# Neural-network predictions

## BaAuHf (P-6m2, hexagonal)
ML-r2SCAN meta-GGA results
ΔH_f: -0.3 eV atom⁻¹

## HfIr2Pd (P4/mmm)
ML-r2SCAN meta-GGA results
ΔH_f: -0.8 eV atom⁻¹